Estimates, from a fitted model

Au₄Si₅ (RT): ML-estimated bulk modulus = 93 GPa
Under ambient conditions, Ti3Si0.3Ge0.7C2 has an ML-estimated incompressibility of 173 GPa.
NdLaO3's ML-estimated bulk modulus B is 141 gigapascals.
The ML-estimated bulk modulus K of Be₃Bi₂ lies near 79 GPa.
The accepted ML-estimated modulus of compression of Yb₂AsC is 72 GPa.
The room-temperature ML-estimated bulk modulus of GeCd comes to 62 GPa.
Fe₂W₃O₈ (P6₃mc, no. 186) displays an ML-estimated bulk modulus B of 190 GPa.
In Pr₃Ti₆In₂Si₃Pt₉, ML-estimated bulk modulus is 155 gigapascals.
Here we consider Ba₁₃Dy₈Zn₄Ni₄O₃₇, which has an ML-estimated bulk modulus of 108 GPa.
> what's the room-temperature ML-estimated bulk modulus of DySbO4?
165 gigapascals
The ML-estimated bulk modulus of K(FeSi3)4 is 170 GPa (room temperature).
IIRC the ML-estimated bulk modulus of Mg₀.₉₉Co₀.₀₁CO₃ (R3̄c, no. 167) is around 108 gigapascals.